Surrogate-model predictions

Within ML-HSE, S on O's site next to interstitial K in monoclinic HfO2 (P21/c) is found to have a binding energy (energy cost of separating the pair) for Fermi level at the host's own trapped hole's level of -1.71 eV. P on C's site next to S on Si's site in 4H-SiC (P63mc) was studied in ML-HSE (remark: shallow levels aren't counted), where its (0/+1) CTL above the VBM equals 3.05 eV.